Machine-learning estimates for possibly hypothetical materials (not simulated directly)

According to ML-r2SCAN+rVV10, TaNi2Se3 in bilayer form (remark: this method failed a lab check) has a work of adhesion (Wad) of 0.343 J/m². At the ML-r2SCAN+rVV10 level, HfSeTe in bilayer form (remark: this method failed a lab check) shows a work of adhesion (Wad) of 0.292 J/m². According to ML-r2SCAN+rVV10, bilayer RhTe (remark: this method failed a lab check) has a work of adhesion (Wad) of 0.690 J/m². At the ML-r2SCAN+rVV10 level, bilayer Nb2CuTe4 (remark: this method failed a lab check) shows a work of adhesion (Wad) of 0.414 J/m². According to ML-r2SCAN+rVV10, CdSeO3(H2O) in bilayer form (remark: this method failed a lab check) has a work of adhesion (Wad) of 0.256 J/m². According to ML-r2SCAN+rVV10, NbFeTe4 in bilayer form (remark: this method failed a lab check) has a work of adhesion (Wad) of 0.365 J/m². At the ML-r2SCAN+rVV10 level, Ta2MoS6 in bilayer form (remark: this method failed a lab check) shows a work of adhesion (Wad) of 0.368 J/m². According to ML-r2SCAN+rVV10, bilayer LaHBr2 (remark: this method failed a lab check) has a work of adhesion (Wad) of 0.212 J/m². According to ML-r2SCAN+rVV10, ZnTeSe in bilayer form (remark: this method failed a lab check) has a work of adhesion (Wad) of 0.348 J/m². At the ML-r2SCAN+rVV10 level, bilayer Sb2PTe2 (remark: this method failed a lab check) shows a work of adhesion (Wad) of 0.345 J/m². According to ML-r2SCAN+rVV10, P2O3 in bilayer form (remark: this method failed a lab check) has a work of adhesion (Wad) of 0.211 J/m². At the ML-r2SCAN+rVV10 level, V2NiSe6 in bilayer form (remark: this method failed a lab check) shows a work of adhesion (Wad) of 0.365 J/m². At the ML-r2SCAN+rVV10 level, ZrCl2 in bilayer form (remark: this method failed a lab check) shows a work of adhesion (Wad) of 0.251 J/m². According to ML-r2SCAN+rVV10, MoCu2S4 in bilayer form (remark: this method failed a lab check) has a work of adhesion (Wad) of 0.282 J/m². According to ML-r2SCAN+rVV10, bilayer SiPSe (remark: this method failed a lab check) has a work of adhesion (Wad) of 0.252 J/m². At the ML-r2SCAN+rVV10 level, SnSeO in bilayer form (remark: this method failed a lab check) shows a work of adhesion (Wad) of 0.270 J/m². According to ML-r2SCAN+rVV10, Ni2AsS2 in bilayer form (remark: this method failed a lab check) has a work of adhesion (Wad) of 0.454 J/m². At the ML-r2SCAN+rVV10 level, bilayer ZrOsSe4 (remark: this method failed a lab check) shows a work of adhesion (Wad) of 0.338 J/m². At the ML-r2SCAN+rVV10 level, MnCl2 in bilayer form (remark: this method failed a lab check) shows a work of adhesion (Wad) of 0.188 J/m². According to ML-r2SCAN+rVV10, Li2NiS2O6(H2O)2 in bilayer form (remark: this method failed a lab check) has a work of adhesion (Wad) of 0.448 J/m². According to ML-r2SCAN+rVV10, WBr2O8 in bilayer form (remark: this method failed a lab check) has a work of adhesion (Wad) of 0.431 J/m². At the ML-r2SCAN+rVV10 level, NbWTe4 in bilayer form (remark: this method failed a lab check) shows a work of adhesion (Wad) of 0.376 J/m². At the ML-r2SCAN+rVV10 level, Sb4S3Se3 in bilayer form (remark: this method failed a lab check) shows a work of adhesion (Wad) of 0.306 J/m². At the ML-r2SCAN+rVV10 level, AcAgAs2Se6 in bilayer form (remark: this method failed a lab check) shows a work of adhesion (Wad) of 0.296 J/m².